These calculated values have been blurred a little, so none is exact.

For the α-Pt₂Si (112)/tetragonal Pb₂ZrTiO₆ (100) [perovskite (110)] contact (remark: this method failed a lab check: a barrier's change between two metals on one substrate), we find the approximate r2SCAN+rVV10 with HSE06 band edges φBp to be about 2.65 eV.
The approximate r2SCAN+rVV10 with HSE06 band edges functional places the φBp for the cubic Pd₃Sn (110)/cubic CrN (100) contact (remark: this method failed a lab check: a barrier's change between two metals on one substrate) at 1.44 eV.
Density functional theory with approximate r2SCAN with HSE06 band edges puts the φBp for the LaH₂/3C-SiC (110) metal-semiconductor junction (remark: this method failed its lab check) at 2.24 eV.
For the CoSn₂/ZnO (101̄0) metal-semiconductor junction (remark: this method failed its lab check), the φBp expected from approximate r2SCAN with HSE06 band edges is about 2.23 eV.
According to approximate r2SCAN with HSE06 band edges, the φBp for the NiZn/diamond (110) metal-semiconductor junction (remark: this method failed its lab check) equals about 1.06 eV.
For the φBp of the cubic SrTl (110)/orthorhombic CaSc₂O₄ (001) contact (remark: this method failed a lab check: a barrier's change between two metals on one substrate), approximate r2SCAN+rVV10 with HSE06 band edges yields 4.0 eV.
Approximate r2SCAN with HSE06 band edges | the LuSi/Si (001) metal-semiconductor junction, with interfacial Ga (remark: this method failed its lab check) | φBp | about 0.94 eV
Question: For NiSi on Si(001), with segregated Cl (remark: this method failed its lab check), what is the φBp in approximate r2SCAN with HSE06 band edges? Answer: 0.51 eV.
The value we adopt for the approximate r2SCAN+rVV10 with HSE06 band edges φBp of Fm-3m TbAs(100) on P4/nmm LaOBr(001) (remark: this method failed a lab check: a barrier's change between two metals on one substrate; 4f levels left out) is about 3.6 eV.
For the φBp for Ti4P3 on 6H-SiC(000-1) (remark: this method failed its lab check), the approximate r2SCAN with HSE06 band edges value is about 1.95 eV.
In approximate r2SCAN with HSE06 band edges, the φBp associated with the Pt₇Cu/Ge (111) metal-semiconductor junction (remark: this method failed its lab check) is about 0.7 eV.
Property: φBp; system: the YZn₃/AlSb (110) metal-semiconductor junction (remark: this method failed its lab check); approximate r2SCAN with HSE06 band edges value: 0.48 eV.
